ML estimates for possibly hypothetical materials.

compound  space group  theory  electron density-of-states effective mass [mₑ]
FrTlNbCl6  No. 149  ML-r2SCAN+U+rVV10  5.8
SrInGaBiBS6  No. 15  ML-r2SCAN+rVV10  1.13
Sn2Te3  No. 43  ML-r2SCAN+rVV10  1.68
Sr2MnTaO6  No. 15  ML-r2SCAN+U  1.85
Ba24CoV7O40  No. 44  ML-r2SCAN+U  5.1
strontium metavanadate (SrV2O6)  No. 127  ML-r²SCAN  5.2
BiBa2O5  No. 15  ML-r2SCAN+U  1.94
Al6Tl2HgSe6S5  No. 12  ML-r2SCAN+rVV10  1.66